- InPt₁₅Mg₄ (space group #123): ML-r2SCAN lowest plasmon energy ħω_pl 21.8 eV
- Zn₃InSn (space group #63): ML-r2SCAN lowest plasmon energy ħω_pl 12.2 eV
- Ta₂AgPtSc₄ (space group #166): ML-r2SCAN lowest plasmon energy ħω_pl 13.5 eV
- AgNb₄Ta₃ (space group #47): ML-r2SCAN lowest plasmon energy ħω_pl 18.1 eV
- Au₂Pt₃Sn₈Mg₆Pr₂ (space group #139): ML-r2SCAN lowest plasmon energy ħω_pl 13.2 eV
- SnInZr₃N (space group #164): ML-r2SCAN lowest plasmon energy ħω_pl 14.5 eV
- Ir₂PB (space group #63): ML-r2SCAN lowest plasmon energy ħω_pl 23.4 eV
- In₂NbV₃C₂ (space group #156): ML-r2SCAN lowest plasmon energy ħω_pl 15.9 eV
- InPt₄Y₂Ge₃ (space group #115): ML-r2SCAN lowest plasmon energy ħω_pl 15.2 eV
- Sn₄Pd₂Ca₃ (space group #12): ML-r2SCAN lowest plasmon energy ħω_pl 12.5 eV
- Sn₂Al₄PtSc (space group #166): ML-r2SCAN lowest plasmon energy ħω_pl 15.6 eV
- Ga₂InNi₂Sr (space group #164): ML-r2SCAN lowest plasmon energy ħω_pl 12.8 eV
- ZnPdRhCa (space group #47): ML-r2SCAN lowest plasmon energy ħω_pl 10.9 eV
- Al₂Pd₅Si (space group #55): ML-r2SCAN lowest plasmon energy ħω_pl 17.9 eV
- Ag₂ScCaSi₂ (space group #164): ML-r2SCAN lowest plasmon energy ħω_pl 13.3 eV
- GaNiPtSc (space group #216): ML-r2SCAN lowest plasmon energy ħω_pl 14.4 eV
- Pd₄Lu₃Yb (space group #62): ML-r2SCAN lowest plasmon energy ħω_pl 11.6 eV
- Y₄GeSbTe₂ (space group #10): ML-r2SCAN lowest plasmon energy ħω_pl 0.6 eV
- SrScIrBe2 (space group I-4m2): ML-r2SCAN lowest plasmon energy ħω_pl 11.9 eV
- Ir₃Rh₄Mg (space group #12): ML-r2SCAN lowest plasmon energy ħω_pl 15.4 eV
- Cu₃Be₂Sr₂ (space group #12): ML-r2SCAN lowest plasmon energy ħω_pl 9.7 eV
- InAg₂Zn (space group #194): ML-r2SCAN lowest plasmon energy ħω_pl 9.7 eV
- Ni₃Cu₄Sr₂ (space group #164): ML-r2SCAN lowest plasmon energy ħω_pl 8.4 eV
- Ca₄SnCIn (space group #63): ML-r2SCAN lowest plasmon energy ħω_pl 11.2 eV